A machine-learned model estimated all of the following values to approximate the stated functional; they are not calculations or measurements. Some random noise has been added.

The entry for Cu(001)/pseudobrookite-type Ta3N5(110) with a sheet density of 7.1e14 C atoms per cm² between film and substrate (remark: not checked against measurements) records the surrogate r2SCAN work of adhesion (energy per area to part the interface into relaxed surfaces, leaving the impurity where the energy is lower) as about 0.8 J/m2.
Estimated interstitial detachment energy (cost of moving the added interstitial far from the cluster, all species neutral) for F at an interstitial site added to a dopant-vacancy complex of composition Te3V in Si (surrogate HSE06): 2.4 eV.
Using surrogate HSE06, we find that the pairing energy (isolated neutral defects minus neutral pair, positive if bound) for Ca occupying one Si site with the Si vacancy as its nearest neighbour in SiGe is 2.65 eV.
For the Ti_i defect sitting between the ScGa2 film and the Si(001) surface (remark: an idealized interface), the segregation energy per dopant atom expected from surrogate r2SCAN is about -0.7 eV.
The surrogate HSE06 number for the defect-defect binding energy of a pair of adjacent defects in MgO (Fm-3m) comprising S at an interstitial site and the Co_i defect (remark: all defects neutral) is about 5.4 eV.
